Estimates, from a fitted model

Columns: ML-estimated Debye temperature Θ_D [K]; ML-estimated temperature of fusion [K]; ML-estimated energy of formation [eV/at.]; ML-estimated thermal conductivity [W/mK]
AuPt4Lu is 238, 2085, -0.62, 17.3
RbRe2O6 (space group Fd-3m) is 330, 1537, -1.80, 5.1
Si0.6Mo0.4 is 708, 2204, -0.45, 29.0
CoCaSi3 is 467, 1362, -0.46, 22.5
FeITe2 is 160, 928, -0.19, 1.43
Rh2HgS4 (space group Fd-3m) is 239, 1441, -0.49, 3.78
ZnSiPt (space group Pnma) is 283, 1201, -0.51, 20.8
InEr5Li2 is 183, 1108, -0.24, 6.2
Y0.05Tb0.95 is 174, 1522, -0.07, 7.2
K0.08In0.92F3 is 263, 1182, -2.79, 3.23
Zr1.7Ni2Sn1.3 is 353, 1683, -0.65, 11.6
Li0.04Zr0.96As is 362, 2203, -1.27, 7.7
Zn0.05Cu0.95 is 346, 1270, -0.01, 239
DyGeCu is 336, 1612, -0.69, 8.1
NdPRh is 275, 1902, -1.30, 7.6
Ga2Pd3Ho is 288, 1584, -0.85, 24.4
V2.85Ta2Si1.15 is 393, 2339, -0.39, 14.4
Bi2Os is 185, 1155, 0.20, 2.81
YFe4B is 447, 1653, -0.22, 14.7
HfCrHC3 is 545, 1937, -0.29, 10.3
Nb5P2.15B0.85 is 466, 2544, -0.88, 18.8
Ba3PAs is 178, 1486, -1.21, 0.82
Ru5B2P is 415, 1941, -0.34, 13.5
Nb0.9Hf0.1 is 243, 2483, -0.04, 23.8